| Formula | Space group | System | Method | Result |
|---|---|---|---|---|
| AgInPo$_{2}$ | #33 | (0 1 0) surface | ML-DFT-r2SCAN | tensile surface stress τ averaged over in-plane directions 0.4 N/m |
| Re$_{17}$H$_{16}$ClCuN$_{3}$O$_{2}$ | #4 | - | ML-r2SCAN+rVV10 shifted to the HSE06 gap | predicted absorption onset energy minus bandgap 0.22 eV |
| Ac$_{2}$Cd$_{3}$P$_{2}$N$_{10}$ | #1 | - | ML-r2SCAN shifted to the HSE06 gap | threshold energy for direct absorption of 10 per micrometer 4.2 eV |
| ScZnPSe | R-3m | - | ML-r2SCAN+rVV10 shifted to the HSE06 gap | RI at 589 nm 3.5 |
| GaF3 | R-3c | - | ML-r2SCAN shifted to the HSE06 gap | photovoltaic efficiency limit of a 0.5 μm film from direct optical transitions 0 % |
| hexagonal Cs6Te4PtCl20 | P6_3/mmc, No. 194 | - | ML-r2SCAN+rVV10 shifted to the HSE06 gap | ordinary refractive index at 589 nm 2.2 |
| SnGeS$_{2}$ | #14 | - | ML-r2SCAN+rVV10 shifted to the HSE06 gap | photovoltaic efficiency limit of a 0.5 μm film from direct optical transitions 18 % |
| NaHoZn$_{2}$Br$_{8}$ | #97 | - | ML-DFT-r2SCAN | splitting of the top two valence bands 0.00 eV |
| Al$_{6}$SbTe$_{5}$ | #12 | - | ML-r2SCAN+rVV10 | Fermi-surface rms average of v$_{F}$ 7.0 ×10⁵ m/s |
| Nb2Ni2Mg | P4/mbm | - | ML-DFT-r2SCAN | maximum Drude plasma frequency 3.9 eV |
| Cr$_{2}$(TeO$_{3}$)Cl$_{2}$ | #11 | - | ML-r2SCAN+U+rVV10 shifted to the HSE06 gap | predicted absorption onset energy minus bandgap 0.08 eV |
| NiIrO4 | R-3m | - | ML-DFT-r2SCAN | second-order elastic constant C$_{13}$ 65 GPa |